# A fitted model's guesses for real and hypothetical materials (not simulated directly)

strontium calcium zinc fluoride (SrCaZnF6) [P2_1] (T/K = 300) was studied in ML-r2SCAN+U, where its lattice thermal conductivity at a grain size of 100 nm equals 1.41 W/m·K.